A fitted model's guesses for known or invented materials (not first-principles results):

compound & functional & remark & W$_{sep}$ [J/m^2] \\
\hline
film of Cu(111) on baddeleyite-structured ZrO$_2$(001) & ML-r2SCAN+rVV10 & this method failed a lab check & 1.07 \\